Formula  Space group  Case  Theory  Remark  Result
(111) Ir2NZr4 surface  Fd-3m, No. 227  -  ML-RPBE  -  E_ads(H) from RPBE -0.87 eV
amorphous SiO2/HfO2 with an oxide layer of 75% Po and 25% Tc  -  -  ML-r²SCAN  a learned potential made the glass; this method failed a lab check; the HfO2 is largely crystalline  shift in threshold voltage -0.753 V
Nb4N5/silicon (111) Schottky junction  -  -  ML-r²SCAN  -  interfacial energy 1.36 J/m2
In0.875Ga0.125P/In0.0625Al0.4375Ga0.5As on In0.8125Ga0.1875As(110)  -  -  ML-HSE06 + spin-orbit coupling  this method failed a lab check  valence band discontinuity ΔEv (positive if higher in In0.875Ga0.125P) -0.29 eV
Ba3Fe2O5  C2, No. 5  -  ML-r2SCAN+U, with HSE06's ε∞  -  static dielectric constant 17.4
AuMo6Zn  Pm-3, No. 200  -  ML-r²SCAN  -  incompressibility 246 GPa
Pt3In on Ga2AsP(001)  -  -  ML-r2SCAN with HSE06 band edges  this method failed a lab check  n-type barrier height 1.17 eV
Pnma NiGe(101) on Pm-3m SrTiO3(100), fit 2  -  -  ML-r2SCAN+rVV10 with HSE06 band edges  this method failed a lab check  n-type barrier height 0.37 eV
hexagonal hafnium (0001)/cubic TiW (100) [bcc (100)] junction  -  -  ML-r2SCAN+rVV10  this method failed a lab check  work of interfacial separation 4.14 J/m2
Gd2Y4Al3BMo2  C2/m  -  ML-r²SCAN  -  ωp 1.91 eV
SrN  Immm  -  ML-r²SCAN  -  electron-phonon resistivity at 300 K 42.8 μΩ·cm
amorphous Te-Sn (40 at.% Sn, balance Te)  -  -  ML-r2SCAN+rVV10  a learned potential made the glass  mass density 5.94 g/cc
Al4Li4Na2O12Tc  C2/c, No. 15  -  ML-HSE06  -  predicted energy gap 2.11 eV
tetragonal CaGeN2 (001) grown on rhombohedral calcium cyanamide (01-12)  -  -  ML-r2SCAN+rVV10 with HSE06 band edges  -  valence band discontinuity ΔEv (positive if higher in CaGeN2) 0.64 eV
Au3Lu4NiPb4  P-43m, No. 215  -  ML-r²SCAN  -  incompressibility 83 GPa
C3Ca3Se  P3m1, No. 156  Al substitutional on Ca (AlCa)  an ML model of the study of a defect (r2SCAN, against HSE06's band edges, with one trapped carrier's self-interaction removed)  further charges may be stable  defect formation energy E_f (EF at midgap, most favorable chemical potentials) 1.49 eV